Estimates, from a fitted model

ML-estimated elastic constant c44 [GPa]:
Sm$_{3}$Cd$_{3}$Fe$_{7}$O$_{18}$ | 71
RbCsCl$_{2}$ | 5.6
N1.26C0.74 | 5.5
cubic Tl$_{2}$VAgCl$_{6}$ (Fm$\bar{3}$m) | 9.8
tetragonal europium(II) chloride fluoride (P4/nmm) | 26.5
Al$_{0.8}$Co$_{2.528}$Fe$_{3.792}$W$_{0.88}$ | 120
rhombohedral RbCa$_{2}$BBr$_{2}$O$_{3}$ (R32) | 7.4
La$_{4.9}$Ce$_{0.1}$Ge$_{3}$ | 27.7